In place of calculations or measurements, all entries below give a machine-learned model's estimate of what the named method would yield. Some random noise has been added.

Evaluating the segregation energy per atom (most stable interface position minus a position inside the semiconductor) for the Cr (bcc)/Si(001) heterointerface hosting one Ga atom in place of a host Si atom (remark: an idealized interface) with estimated r2SCAN gives about -1.2 eV.
Within the estimated r2SCAN approximation, the dopant segregation energy (positive if the dopant prefers the semiconductor interior to every interface site) for S substituting for Si at the junction of amorphous Ba0.8La0.2O1.1 and Si(001) (remark: an idealized interface; a learned potential made the glass) takes the value -3.38 eV.
The estimated r2SCAN functional places the segregation energy (best interface site versus semiconductor bulk, negative values favour pile-up) for substitutional Mg on the Ge site located at the Ge(001)/GdSi boundary (remark: an idealized interface) at -1.5 eV.
What does estimated r2SCAN give for the segregation energy (dopant energy at the best interface site minus that inside the semiconductor) of interstitial Co at the plane of contact between Nb2Se3 (relaxed from COD 2107255) and Si(110) (remark: an idealized interface)? about -1.4 eV.
Turning to Au on Si(110) with a substitutional Zn atom at the interface (remark: an idealized interface), the estimated r2SCAN solute segregation energy (energy with the dopant at its preferred interface site less that with it in the semiconductor) amounts to about -1.8 eV.
Result for Ga at a site normally held by Si located at the Si(001)/TaC boundary (remark: an idealized interface), estimated r2SCAN level, best-site segregation energy: -0.87 eV.
For a single Pd interstitial at the buried interface of TaGe2-covered Si(110) (remark: an idealized interface), we find the estimated r2SCAN segregation energy (best interface site versus semiconductor bulk, negative values favour pile-up) to be about -2.3 eV.
With the estimated r2SCAN functional, the segregation energy (final minus initial energy as the dopant leaves the semiconductor interior for the best interface site) for an interstitial Ti atom at the buried interface of ErSi (CrB type)-covered Si(110) (remark: an idealized interface) works out to -0.9 eV.
Checked the estimated r2SCAN interfacial segregation energy for one Sb atom in place of a host Si atom in the interfacial region of NbGe2 (CrSi2 type)/Si(110) (remark: an idealized interface) and got -0.7 eV.
The estimated r2SCAN prediction for the segregation energy (minimum dopant energy over interface sites minus its energy within the semiconductor) of a single Ni interstitial where YSi meets Ge(110) (remark: an idealized interface) is about -2.1 eV.
We report the estimated r2SCAN interface segregation energy (referenced to the dopant inside the semiconductor, negative if the best interface site attracts it) for Ge on a host lattice site where Sr meets Si(110) (remark: an idealized interface) as -0.5 eV.
Checked the estimated r2SCAN segregation energy (negative when the best interface site is more stable than a site inside the semiconductor) for an extra Mn atom between lattice sites where Ca5Ge3 meets Si(110) (remark: an idealized interface) and got -1.6 eV.
The entry for a single C atom replacing Ge at the plane of contact between Sc and Ge(110) (remark: an idealized interface) records the estimated r2SCAN segregation energy (energy change on moving the dopant from inside the semiconductor to its most stable interface site) as -1.9 eV.
For reference, the estimated r2SCAN dopant segregation energy (best interface site relative to the semiconductor interior, negative if the interface is preferred) for Ga substituting for Si at an interface site in the Pt/Si(111) stack (remark: an idealized interface) is -1.0 eV.
Entry for an extra Mn atom between lattice sites located at the Ge(001)/CoSi boundary (remark: an idealized interface): estimated r2SCAN dopant segregation energy (positive if the dopant prefers the semiconductor interior to every interface site) = about -3.07 eV.
Based on estimated r2SCAN, the segregation energy (best interface site versus semiconductor bulk, negative values favour pile-up) for the S-on-Si substitution at the plane of contact between ErSb and SiGe(110) (remark: an idealized interface) is estimated at about -3.18 eV.
